Q: What does ML-r2SCAN meta-GGA give for HfMnPd4 (Pmmm, No. 47)?
A: The compression modulus is 164 GPa.

Q: What does ML-r²SCAN+rVV10 with HSE06 band edges give for KNbO3 (010) contacted by Re (10-11) (remark: this method failed a lab check)?
A: The electron Schottky barrier is -0.2 eV.

Q: What does ML-r²SCAN+rVV10 give for 2L-Bi2SeTe2 (remark: this method failed a lab check)?
A: The energy per unit area required to separate the layers is 0.30 J/m2.

Task: estimate the ML-r²SCAN+rVV10 result for Cs5H3Br6Cl2 (I4/mcm, No. 140).
Answer: effective mass of a hole (m*h) 5 m0

Task: estimate the ML-r2SCAN meta-GGA result for crystalline Nb3YN4 on amorphous HfO2 with 7 O/nm² between them (remark: a learned potential made the glass; this method failed a lab check).
Answer: Φm,eff 4.7 eV

Q: What does an ML model of the study of a defect (r²SCAN+rVV10, against HSE06's band edges) give for a N substitutional on As in AsS2 (P2_1, No. 4) (remark: further charges may be stable)?
A: The E_f(defect) at EF = (EV + EC)/2 for the most favorable chemical potentials is 2.2 eV.

Task: estimate the ML-HSE06 hybrid DFT result for a Li substitutional on Zn in Zn5SeS4 (I-4m2, No. 119) (remark: further charges may be stable).
Answer: ε(0/-) − Ev 0.2 eV

Q: What does ML-r²SCAN+rVV10 give for a Zn3Sb2P4(013) slab (I2_12_12_1, No. 24)?
A: The surface energy σ is 0.7 J/m2.